ML-r²SCAN+rVV10 gives the (11-20) surface of Pt3TeSe3 (space group R3m) a surface energy of 0.99 J/m2. ML-HSE06 predicts that amorphous Si72Y20Sc8 oxynitride with 38% N (remark: a learned potential made the glass) has a predicted gap with tail states of 4.40 eV.